Estimated by a model fitted to DFT

| crystal | symmetry | case | functional | result |
|---|---|---|---|---|
| silicon | - | extra N atom between lattice sites directly beside the Pd_Si substitutional defect | ML-predicted HSE06 | binding energy associated with Pd_Si(0) + N_i(0) → Pd_Si–N_i(0) 1.4 eV |
| zinc-blende ZnSe | F-43m | interstitial H next to a N_i interstitial | surrogate HSE06 | binding energy (positive if they attract) (Fermi level at mid-gap) 1.79 eV |